# Output of a DFT surrogate for possibly hypothetical materials (not calculations)

With ML-r2SCAN+U, we obtain for trigonal Al2GaFeO6 [P3m1, #156] a hole effective mass of 5 m0. Calculations on monoclinic C16H13BrN2O3 [Cc, #9] with ML-r2SCAN+rVV10 yield a hole effective mass of 10 m0.